LaScGa2Se2O12 in C2 by ML-r2SCAN -> vibrational free energy (1000 K) -184 meV/atom
SrCoF4 (strontium cobalt fluoride) in No. 140 by ML-r2SCAN+U shifted to the HSE06 gap -> Abbe number 71